Surrogate-model predictions

monoclinic ZrO2, complex of substitutional P on the Zr sublattice and a vacancy on the Zr site by surrogate HSE06 → binding energy (positive if they attract) (P_Zr(-1) + v_Zr(-4) → P_Zr–v_Zr(-5)) 0.39 eV